C7H4N3OTl (P-1), (101) surface, from the bulk band edges
functional: ML-HSE06 hybrid DFT
ionisation energy: 5.96 eV

C2H5N11O2(-111) (P-1), from the bulk band edges
functional: ML-HSE06 hybrid DFT
ionisation energy: 7.34 eV

TiCuF6(100) (P-1), from the bulk band edges
functional: ML-HSE06 hybrid DFT
ionisation energy: 10.02 eV

Cr2Nb3WO12 (I41md), (100) surface, from the bulk band edges
functional: ML-r²SCAN+U
ionisation energy: 5.12 eV

HgMg3Se4(100) (P-43m), from the bulk band edges
functional: ML-HSE06 hybrid DFT
ionisation energy: 6.79 eV

CsKCl2O8(0001) (R-3m), from the bulk band edges
functional: ML-r2SCAN meta-GGA
ionisation energy: 6.60 eV

NpRb2SbTe4(100) (P2/m), from the bulk band edges
functional: ML-HSE06 hybrid DFT
ionisation energy: 3.60 eV

InRb3As2(10-1) (P21/c), from the bulk band edges
functional: ML-r²SCAN+rVV10
ionisation energy: 2.38 eV

Mg2SrO3(001) (Cmcm), from the bulk band edges
functional: ML-HSE06 hybrid DFT
ionisation energy: 5.73 eV

La2YCrS6 (P21/c), (10-1) surface, from the bulk band edges
functional: ML-HSE06 hybrid DFT
ionisation energy: 6.04 eV

Mg4NiO5(60-1) (C2/m), from the bulk band edges
functional: ML-HSE06 hybrid DFT
ionisation energy: 5.66 eV

LaKTe2(10-11) (R-3m), from the bulk band edges
functional: ML-HSE06 hybrid DFT
ionisation energy: 4.88 eV

Pb2CsS4Cl(100) (C2/m), from the bulk band edges
functional: ML-HSE06 hybrid DFT
ionisation energy: 5.42 eV

NiSrO2(010) (Cmcm), from the bulk band edges
functional: ML-HSE06 hybrid DFT
ionisation energy: 3.24 eV

WNiBa2O6(101) (I4/m), from the bulk band edges
functional: ML-r²SCAN+U
ionisation energy: 4.90 eV

BeAl2Ge2O8 (I41/acd), (110) surface, from the bulk band edges
functional: ML-r2SCAN meta-GGA
ionisation energy: 8.40 eV

In2MgSrO5(010) (Cmcm), from the bulk band edges
functional: ML-HSE06 hybrid DFT
ionisation energy: 6.66 eV

Sn15CH64 (P1), (010) surface, from the bulk band edges
functional: ML-HSE06 hybrid DFT
ionisation energy: 7.52 eV

W2HfS8(100) (C2/c), from the bulk band edges
functional: ML-HSE06 hybrid DFT
ionisation energy: 6.23 eV

IrScCO(11-20) (P63mc), from the bulk band edges
functional: ML-r2SCAN meta-GGA
ionisation energy: 4.06 eV

TiK2F5(101) (Pnma), from the bulk band edges
functional: ML-r²SCAN+U
ionisation energy: 3.07 eV

Ca3MoO6 (P3m1), (11-20) surface, from the bulk band edges
functional: ML-HSE06 hybrid DFT
ionisation energy: 5.95 eV

AgIn3Te2As3P3N2(010) (C2), from the bulk band edges
functional: ML-r²SCAN+rVV10
ionisation energy: 4.83 eV

RaBrF(101) (P4/nmm), from the bulk band edges
functional: ML-r2SCAN meta-GGA
ionisation energy: 6.96 eV